# Properties predicted by machine learning for materials that may not exist

With ML-r²SCAN+rVV10, we obtain for Zn3Te5Ir3Au3 (R-3m, No. 166) a states at Fermi level of 0.303 per eV per atom.
Calculations on La3Ru2Si3 (Cmcm, No. 63) with ML-DFT-r2SCAN yield a states at Fermi level of 0.569 per eV per atom.
With ML-r²SCAN+rVV10, we obtain for Ag2AlH2 (Cmce, No. 64) a states at Fermi level of 0.120 per eV per atom.
With ML-DFT-PBEsol, we obtain for Sc2NiBi2 (P-1, No. 2) a states at Fermi level of 0.428 per eV per atom.
Calculations on NiAu2 (Cmcm, No. 63) with ML-r²SCAN+rVV10 yield a states at Fermi level of 0.555 per eV per atom.
Calculations on Rh6Pd9In (P4/mmm, No. 123) with ML-DFT-r2SCAN yield a states at Fermi level of 1.25 per eV per atom.
With ML-r²SCAN+rVV10, we obtain for MgGa4HgSe8 (R3m, No. 160) a states at Fermi level of 0.0250 per eV per atom.
With ML-DFT-r2SCAN, we obtain for Ti5GeSb3 (P63/mcm, No. 193) a states at Fermi level of 0.579 per eV per atom.
Calculations on Sc2RuCa3Si4 (P-4m2, No. 115) with ML-DFT-r2SCAN yield a states at Fermi level of 0.489 per eV per atom.
With ML-DFT-r2SCAN, we obtain for La5Nb3Zn11S2 (P4/mmm, No. 123) a states at Fermi level of 0.481 per eV per atom.
Calculations on ordered Sr0.5Ca0.5Ge2 (Immm, No. 71) with ML-DFT-r2SCAN yield a states at Fermi level of 0.358 per eV per atom.
Calculations on Ni2GaSi3 (R3m) with ML-DFT-r2SCAN yield a states at Fermi level of 0.209 per eV per atom.